Surrogate-model predictions for real and hypothetical materials (not first-principles results).

formula  space group  system  method  remark  result
Y3PaTl10Br6Cl18  C2  -  ML-r2SCAN+rVV10  -  hole eff. mass 3.10 m0
triclinic ordered SnSe0.75S0.25  P1  one sulfur and one selenium atom with their lattice sites swapped, charge: 0  ML-r2SCAN+rVV10  -  energy cost of swapping two nearby atoms -0.06 eV
monoclinic MgPd2ZnGa  P2_1/m  -  ML-r2SCAN  -  plasma energy 5.83 eV
Zr2Rh on GaN(0001)  -  -  ML-r2SCAN with HSE06 band edges  this method failed a lab check  n-SBH 0.79 eV
SrAu2Cr3  P6/mmm  -  ML-PBEsol  -  bulk modulus K 98 GPa
monoclinic Ca2Zn13Ni3Ru  Cc  -  ML-r2SCAN  -  bulk modulus K 97 GPa
BiPd2F7  Pmma  -  ML-r2SCAN and HSE06  -  electronic dielectric constant 3.11
Ni4B3 on AlAs(001)  -  -  ML-r2SCAN with HSE06 band edges  this method failed a lab check  n-SBH 0.88 eV
monoclinic Ba2Sc2(Ga2O5)(GaO3)2  C2/c  substitutional F on the O site (FO)  ML-DD-RSH-CAM  further charges may be stable  (1−/0) acceptor level above the valence band 5.78 eV
VBeH  Cmcm  -  ML-HSE06  -  estimated electronic band gap 0.00 eV
(2 2 -3)-oriented monoclinic La2Ru2Ge2C surface  C2/m  -  ML-RPBE  -  surface formation energy 1.02 J/m²
tetragonal LiMgCdAlTe4  I-4  -  ML-r2SCAN+rVV10  -  bulk modulus K 36.3 GPa
orthorhombic CaLaON  Pmc2_1  -  ML-r2SCAN  -  electron effective mass m* 0.57 m0
(10-17)-oriented rhombohedral RbNdS2 surface  R-3m  -  ML-r2SCAN+rVV10  -  surface formation energy 0.57 J/m²
rhombohedral BaAu6Si  R-3m  -  ML-r2SCAN  -  bulk modulus K 88 GPa
GaP0.25As0.75/MgSe0.1875S0.8125 heterojunction, pseudomorphic on AlP(001)  -  -  ML-HSE06 with spin–orbit coupling  this method failed a lab check  conduction band discontinuity ΔE_c (positive if higher in MgS0.8125Se0.1875) 0.04 eV
hexagonal Ba2ScTaO6  P6_3/mmc  -  ML-HSE06  -  electronic dielectric constant 4.15
orthorhombic Cu2ZnSnTeSe3  Ima2  -  ML-r2SCAN+rVV10  -  rigidity modulus 25.1 GPa
Co (0001) on Ta2B (101)  -  -  ML-r2SCAN+rVV10  this method failed a lab check  interfacial cleavage energy 4.61 J/m²
monoclinic LiCuSiS3  Cc  Li vacancy (VLi), at the allowed chemical potentials that minimize its formation energy  ML-r2SCAN+rVV10 with HSE06 band edges  further charges may be stable  E_form (E_F at midgap) -0.17 eV
monoclinic RhTe  P2_1/c  -  ML-r2SCAN  -  formation energy -0.37 eV/atom
tetragonal Sr2HfO4  P4_2/ncm  substitutional Lu on the Hf site (LuHf)  an ML model of the study of a defect (r2SCAN, against HSE06's band edges, with one trapped carrier's self-interaction removed)  further charges may be stable  defect formation energy for a midgap Fermi level, minimized over the allowed atomic chemical potentials -0.03 eV
amorphous Pd64Si36 oxide  -  -  ML-r2SCAN+rVV10  a learned potential made the glass  ΔE_form -1.72 eV/atom
CeCo2O6  P-31m  (10-11) surface  ML-r2SCAN+rVV10  -  E_vac − E_F 6.30 eV
cubic CrNi10B3  Fm-3m  -  ML-r2SCAN  -  bulk modulus K 231 GPa
MgAg3Ga  P21/c  -  ML-r2SCAN  -  bulk modulus K 83 GPa
Zr (0001) contact to monolayer arsenene  -  -  ML-r2SCAN+rVV10 with HSE06 band edges  this method failed a lab check  n-SBH 1.12 eV
melt-quenched amorphous As46Se19Te35  -  -  ML-HSE06  a learned potential made the glass  estimated bandgap without tail states 1.56 eV
orthorhombic Ge2ON2  Cmc2_1  substitutional Al on the Ge site (AlGe)  ML-r2SCAN with HSE06 band edges  further charges may be stable  (1−/0) acceptor level above the valence band 1.38 eV
Ti16Ru3Pd3Te2  C2/m  -  ML-HSE06+D3  -  formation energy -0.48 eV/atom
triclinic CdCaNbVO6  P1  -  ML-r2SCAN+U  -  bulk modulus K 178 GPa
β-Al0.5In0.25Ga1.25O3/β-Ga1.5Al0.5O3 heterojunction, pseudomorphic on β-Al0.75In0.5Ga0.75O3(−201)  -  -  an ML model of a dielectric-dependent hybrid with spin–orbit coupling  this method failed a lab check  conduction band discontinuity ΔE_c (positive if higher in β-Al0.5Ga1.5O3) 0.00 eV